Surrogate-model predictions

Formula & Method & Remark & Work of separation [J/m²] \\
\hline
Nb2GaC(10-10)/ZrRu(110) & ML-r²SCAN+rVV10 & - & 3.34 \\
P63/mmc NiAs(10-10) on Fm-3m SrF2(111) & ML-r²SCAN+rVV10 & this method failed a lab check: work of separation & 0.23 \\
TiSi2(010) [Cmcm]/Ac(111) & ML-r²SCAN+rVV10 & - & 2.52 \\
PtGe(101)/Au(110) & ML-r²SCAN+rVV10 & - & 2.25 \\
ZrN(100)/TaB(111) & ML-r²SCAN+rVV10 & - & 2.89 \\
Mg2PN3(100)/LaCrO3(110) & ML-r²SCAN+rVV10 & - & 1.78 \\
Fm-3m ErSb(100) on Pm-3m TbMg(100) & ML-r²SCAN+rVV10 & - & 1.87 \\
TmMg(100)/ferroelectric orthorhombic ZrO2(100) & ML-r²SCAN+rVV10 & this method failed a lab check: work of separation & 2.85 \\